Predictions of a model fitted to DFT for materials that may not exist (not simulated directly).

[an ML model of the study of adsorption in HSE06 (starting from r²SCAN's structures)] Eu7Au3 in P63mc, no. 186, (20-21) face: ΔE_ads(OH) at the HSE06 level = -2.31 eV
[ML-RPBE] Ti6TaPd9 in P4/mmm, no. 123, (1 1 0) face: energy of hydrogen adsorption with the revised Perdew–Burke–Ernzerhof (RPBE) functional = -0.68 eV
[ML-r²SCAN] Ti3MnGa2Ge2 in P4/mmm, no. 123, (1 0 0) face: adsorption energy E_ads of H at the r2SCAN level = -0.69 eV
[an ML model of the study of adsorption in HSE06 (starting from r²SCAN's structures)] Nb25Cu7Ge24 in Pnn2, no. 34, (0 1 1) face: DFT-HSE06 adsorption energy of atomic oxygen = -1.44 eV
[ML-RPBE] double perovskite strontium gadolinium tantalate, (1 1 1) face: energy of carbon adsorption with the revised Perdew–Burke–Ernzerhof (RPBE) functional = 4.37 eV
[ML-r²SCAN] Ni3VB2 in C2/m, no. 12, (0 0 1) face: adsorption energy E_ads of O at the r2SCAN level = -0.61 eV
[ML-RPBE] La3CTe in Pnma, no. 62, (2 1 0) face: energy of hydrogen adsorption with the revised Perdew–Burke–Ernzerhof (RPBE) functional = -0.79 eV
[an ML model of the study of adsorption in HSE06 (starting from r²SCAN's structures)] Fe3CsP2 in Pmc21, no. 26, (0 1 0) face: ΔE_ads(OH) at the HSE06 level = -0.70 eV
[ML-r²SCAN] ZrSnO4 in Cmmm, (010) surface: adsorption energy E_ads of N at the r2SCAN level = 2.48 eV
[an ML model of the study of adsorption in HSE06+D4 (starting from r²SCAN's structures)] Zr2RuNi7 in Cmmm, no. 65, (0 1 0) face: energy change on hydrogen adsorption using the HSE06 hybrid functional with Grimme's D4 dispersion = -1.01 eV
[ML-r²SCAN] YMg3Cr6Sb3N12 in Imma, no. 74, (1 1 2) face: r²SCAN adsorption energy of H2O = -1.02 eV
[ML-r²SCAN] Ni5MgAl4 in P4/mmm, no. 123, (2 1 0) face: r²SCAN adsorption energy of CO = -1.78 eV
[ML-r²SCAN] Ti2Co5GaB2 in P4/mbm, (221) surface: adsorption energy E_ads of O at the r2SCAN level = -2.09 eV
[ML-RPBE] lanthanum monochloride (LaCl) in P63/mmc, no. 194, (10-10) face: energy of oxygen adsorption with the revised Perdew–Burke–Ernzerhof (RPBE) functional = -2.59 eV
[ML-r²SCAN] SrIr4B4 in P42/n, no. 86, (1 1 0) face: adsorption energy E_ads of H at the r2SCAN level = -0.63 eV
[ML-RPBE] strontium triarsenide (SrAs3) in C2/m, no. 12, (1 0 0) face: CH3 adsorption energy using the revised PBE functional of Hammer, Hansen and Nørskov = 0.93 eV